{"formula": "Pd4CsSe2BrCl3", "sg": "P1", "xc": "ML-r²SCAN", "Drude plasma energy ħΩ_p [eV]": 1.17}
{"formula": "InZn2Y2", "sg": "Cmmm", "xc": "ML-r²SCAN", "Drude plasma energy ħΩ_p [eV]": 4.28}
{"formula": "ZrTi3V3", "sg": "P21/m", "xc": "ML-r²SCAN", "Drude plasma energy ħΩ_p [eV]": 1.85}
{"formula": "CsIr4Si4", "sg": "Cmmm", "xc": "ML-r²SCAN", "Drude plasma energy ħΩ_p [eV]": 3.51}